Rough figures, taken from calculations and perturbed at random.

Based on approximate r2SCAN, the migration barrier (in all three dimensions) for Hf migration by the vacancy mechanism in AlAs (F-43m, zinc-blende, on Al's site, paired with a vacancy of Al, charge -2) is estimated at about 2.1 eV.
The predicted migration barrier (along [0 1 0]) for Fe hopping between interstitial positions in θ-Al2O3 (triply positive, unpaired electrons: 5), using approximate r2SCAN, is about 0.7 eV.
As for diffusion of the Au_Ti-v_Ti complex in C54 TiSi2, the migration barrier (along [0 1 1]) with approximate r2SCAN comes out at 4.30 eV.
According to approximate r2SCAN, the migration barrier (in all three dimensions) for diffusion of the Sn_Si-v_Si complex in diamond-cubic Si (singly negative, unpaired electrons: 1) equals about 1.37 eV.
[approximate HSE06] The migration barrier (along [0 0 1]) for Mn hopping between interstitial positions in rutile GeO2 (singly positive, unpaired electrons: 4) (remark: At the lowest form or the saddle a carrier is only weakly bound, and spreads over much of the supercell) is 0.90 eV.
